Estimated by a model fitted to DFT

| Formula | Functional | Remark | Work of separation [J/m²] |
|---|---|---|---|
| Sc₃InN (110) [Pm3̄m]/WSi₂ (001) [I4/mmm] | ML-estimated r²SCAN+rVV10 | - | 2.9 |
| NiSi (001) [Pnma]/SrZn₂P₂ (101̄1) [P3̄m1] | ML-estimated r²SCAN+rVV10 | this method failed a lab check: work of separation | 1.4 |
| TiO₂ (101) [I4₁/amd]/YNbO₄ (010) [C2/c] | ML-estimated r²SCAN+rVV10 | - | 0.6 |
| P4/mmm CoPt(101) on P63/mmc Nb2GaC(0001) | ML-estimated r²SCAN+rVV10 | - | 5.2 |
| BP (110) [F4̄3m]/La₃TaO₇ (001) [Cmcm] | ML-estimated r²SCAN+rVV10 | - | 0.9 |
| YSF (0001) [P6₃/mmc]/BaSnO₃ (100) [Pm3̄m] | ML-estimated r²SCAN+rVV10 | - | 1.6 |
| Ba₃SnO (110) [Pm3̄m]/Al (100) [Fm3̄m] | ML-estimated r²SCAN+rVV10 | - | 0.9 |
| Ta₃AlC₂ (0001) [P6₃/mmc]/YGe (001) [Cmcm] | ML-estimated r²SCAN+rVV10 | - | 3 |
| Zr (101̄0) [P6₃/mmc]/Nb₅Si₃ (100) [I4/mcm] | ML-estimated r²SCAN+rVV10 | - | 4 |
| NbSe₂ (0001) [P6₃/mmc]/NbIr (100) [P4/mmm] | ML-estimated r²SCAN+rVV10 | - | 2.8 |
| HfSi (210) [Pnma]/In (110) [I4/mmm] | ML-estimated r²SCAN+rVV10 | - | 1.5 |
| Fm-3m Na2Se(110) on C2/m BiSe2(100) | ML-estimated r²SCAN+rVV10 | - | 0.6 |